{"compound": "RbCrF4", "space_group": "Pnn2, orthorhombic", "method": "ML-HSE", "estimated band gap [eV]": 5.16}
{"compound": "amorphous C83H10Sc7 at 2.959 g/cm³", "method": "ML-r²SCAN+rVV10", "remark": "a learned potential made the glass", "Young's modulus [GPa]": 536}
{"compound": "Hf", "space_group": "P6_3/mmc, hexagonal", "system": "Al in dilute solid solution", "method": "ML-r²SCAN", "heat of solution from its element [eV]": -0.63}
{"compound": "Ta(110) on Pt-ended PtCoO2(0001) (delafossite structure)", "method": "ML-r²SCAN+rVV10", "remark": "this method failed a lab check", "work of separation [J/m²]": 6.59}
{"compound": "Ga0.75In0.25As–In0.125Al0.125Ga0.75P heterointerface, strained to GaAs (001)", "method": "ML-HSE06 + spin-orbit coupling", "remark": "this method failed a lab check", "electron barrier from the first layer into the second [eV]": 0.36}
{"compound": "RbCuGa2Se4", "space_group": "I-4, tetragonal", "system": "vacancy on the copper sublattice (V_Cu), optimal growth conditions for forming the defect", "method": "ML-r²SCAN with HSE06 band edges", "remark": "further charges may be stable", "formation energy with Fermi level in mid gap [eV]": -0.30}
{"compound": "film of V8N(100) [P4_2/mnm] on LiNbO3(11-20) [R3c]", "method": "ML-r²SCAN+rVV10 with HSE06 band edges", "remark": "this method failed a lab check", "electron barrier [eV]": 0.74}
{"compound": "Rb3Zn2Pb3Cl13(01-14) surface", "space_group": "P-3m1, trigonal", "system": "from the bulk band edges", "method": "ML-HSE", "ionization energy [eV]": 7.19}
{"compound": "Pd7GaGe2", "space_group": "P4/mmm, tetragonal", "method": "ML-r²SCAN", "bulk modulus [GPa]": 167}
{"compound": "amorphous SiO2/HfO2 with a mixed-oxide dipole layer (50% Ca, 50% W)", "method": "ML-r²SCAN", "remark": "a learned potential made the glass; this method failed a lab check; the HfO2 is largely crystalline", "threshold shift [V]": -0.493}
{"compound": "Sr6CuZn5", "space_group": "Cmmm, orthorhombic", "method": "ML-r²SCAN", "plasma frequency [eV]": 4.34}
{"compound": "Sr2Hf3ScMo6N12", "space_group": "C2/m, monoclinic", "method": "ML-r²SCAN", "phonon-limited resistivity at 300 K [μΩ cm]": 115}
{"compound": "Pd(001)/orthorhombic perovskite-structured LaGaO3(010) interface", "method": "ML-r²SCAN+rVV10", "remark": "this method failed a lab check", "work of separation [J/m²]": 2.04}
{"compound": "Sn2RuSe6(010) surface", "space_group": "Pm, monoclinic", "method": "ML-r²SCAN+rVV10", "ionization energy [eV]": 5.53}
{"compound": "film of Y3Ru on amorphous HfO2, with 4.5 interfacial O atoms per nm²", "method": "ML-r²SCAN", "remark": "a learned potential made the glass; this method failed a lab check", "effective work function [eV]": 3.32}
{"compound": "monolayer MoSi2N4 on Ga(010)", "method": "ML-r²SCAN+rVV10 with HSE06 band edges", "remark": "this method failed a lab check", "electron barrier [eV]": 0.79}
{"compound": "TaRhB", "space_group": "Cmcm", "method": "ML-r²SCAN", "estimated band gap [eV]": 0.00}
{"compound": "2L-MnSb2F12", "method": "ML-r²SCAN+rVV10", "remark": "this method failed a lab check", "work of separation [J/m²]": 0.279}
{"compound": "MgO-TiO2 glass (36 mol% TiO2, balance MgO)", "method": "ML-r²SCAN+rVV10", "remark": "a learned potential made the glass", "density [g/cm³]": 3.43}
{"compound": "CuWO4(010) surface", "space_group": "P2/c, monoclinic", "system": "from the bulk band edges", "method": "ML-r²SCAN", "ionization energy [eV]": 6.73}
{"compound": "face-centered cubic Pt", "system": "Sc in dilute solid solution", "method": "ML-r²SCAN", "heat of solution from its element [eV]": -4.37}
{"compound": "Hf0.48La0.27Al0.18Sr0.07OxNy glass (N/(N+O) = 0.46)", "method": "ML-r²SCAN+rVV10", "remark": "a learned potential made the glass", "formation energy [eV/atom]": -2.65}
{"compound": "Ti0.59Si0.31Zr0.1O2 glass", "method": "ML-r²SCAN+rVV10", "remark": "a learned potential made the glass", "density [g/cm³]": 3.45}
{"compound": "CsMgScBr6", "space_group": "P-31c, trigonal", "system": "at T = 300 K", "method": "ML-r²SCAN+rVV10", "isotopically pure lattice thermal conductivity [W/(m K)]": 0.54}
{"compound": "ZnIn2O4", "space_group": "Pbcm, orthorhombic", "system": "vacancy on the oxygen sublattice (V_O), optimal growth conditions for forming the defect", "method": "ML-r²SCAN with HSE06 band edges", "remark": "further charges may be stable", "formation energy with Fermi level in mid gap [eV]": -1.06}
{"compound": "ZnBeWMoN4", "space_group": "R3m", "method": "ML-r²SCAN", "shear modulus [GPa]": 143}
{"compound": "Au3MnAs4", "space_group": "P-31m, trigonal", "method": "ML-r²SCAN", "estimated band gap [eV]": 0.00}
{"compound": "VPd8Au2(112) surface", "space_group": "C2/m, monoclinic", "method": "ML-r²SCAN", "surface energy [J/m²]": 1.49}
{"compound": "amorphous SiO2/HfO2 with a mixed-oxide dipole layer (50% Tm, 50% Yb)", "method": "ML-r²SCAN", "remark": "a learned potential made the glass; this method failed a lab check; the HfO2 is largely crystalline", "threshold shift [V]": -0.269}
{"compound": "Cu4Si3Au", "space_group": "P-6m2", "method": "ML-r²SCAN", "bulk modulus [GPa]": 138}
{"compound": "TaO2(100) [P4_2/mnm]/AlInAs2(001) [P-4m2] [zincblende (100)] interface, lattice match 2", "method": "ML-r²SCAN+rVV10", "remark": "this method failed a lab check", "work of separation [J/m²]": 0.46}
{"compound": "YCrO3", "space_group": "C2/m", "method": "ML-r²SCAN, without spin-orbit coupling, over all directions", "electron effective mass [electron masses]": 1.86}